Estimates, from a fitted model

Columns: ML-estimated average volume per atom [Å³]; ML-estimated shear modulus [GPa]; ML-estimated hardness [gigapascals]; ML-estimated Debye temperature [K]
S3 Tb1 Y1 = 22.3, 36, 3.31, 304
As4 Sr3 Zn2 = 25.1, 33, 3.33, 272
CaNaZrF7 = 13.88, 27, 2.83, 377
CoIO3F·2H2O = 10.82, 17, 1.74, 305
Hf0.98Y0.02O2 (space group P2_1/c) = 11.52, 100, 9.8, 480
Br3 Cs1 Ge1 I4 Sn1 = 39.8, 5.9, 0.72, 107
Bi2 Ni1 Se4 (space group Fd-3m) = 24.5, 19, 1.32, 176
K0.68Ba0.32SbO3 = 14.28, 72, 6.7, 488
Gd3 Pb1 = 30.1, 26, 1.50, 172
O6 Sb2 Se1 = 13.55, 37, 5.6, 332
Li2 S3 Si1 = 19.31, 18, 2.59, 379
Ba1 O11 Te2 W2 = 14.72, 31, 4.20, 272
Nd3F2Te2SbO4 = 19.22, 34, 3.91, 258
Ag10 C1 Cd2 Cl2 O11 Se2 = 15.75, 14, 1.61, 184
Al1 N2 Na3 = 13.73, 37, 4.74, 506
Br1 Cu5 H11 O1 V2 = 9.67, 23, 2.79, 326